Within ML-DFT-r2SCAN, intermetallic MgIrPdSn (F4̄3m, cubic) is found to have a reflectivity (633 nm) of 49.6 %.
CaMgRh₂Si₂ (calcium magnesium rhodium silicide) (P3̄m1, trigonal) was studied in ML-DFT-r2SCAN, where its reflectivity (650 nm) equals 56.7 %.
A neutral sulfur-site vacancy in In₃AsS₃ (Pmm2, orthorhombic) was studied in ML-DFT-r2SCAN, where its ΔM_tot per vacancy equals 0.000 Bohr magnetons.
Within ML-r²SCAN+D4, IrTeI (C2/m) is found to have a total magnetic moment per atom of 0.000 μB/atom.
intermetallic Sr₉Ca₃Y₄Ga₃₂ (P2₁/m, monoclinic) was studied in ML-DFT-r2SCAN, where its bulk modulus of elasticity equals 54 GPa.
Ta₁₂TiNbV₁₄Hg₆ (P4/mmm, tetragonal) was studied in ML-DFT-r2SCAN, where its root-mean-square Fermi velocity equals 2.31 ×10⁵ m/s.
Ba₃YFe₂O₈ (barium yttrium iron oxide) (P2/m, monoclinic) was studied in ML-r²SCAN+U, where its ⟨ω_ph⟩ equals 272 cm-1.
Within ML-r²SCAN+U, SrFeGe₂O₆ (C2/c, monoclinic) is found to have a hole DOS effective mass of 15.1 m_e.